Estimated by a model fitted to DFT

We ran estimated DFT-HSE06 on a defect pair of Sc at the Ga position and Y at the Ga position in InGaZnO4 (indium gallium zinc oxide) [P2/m, no. 10] (ordered alloy) (remark: shallow levels aren't counted) and found that its donor ionization energy (+1/0) is 2.87 eV.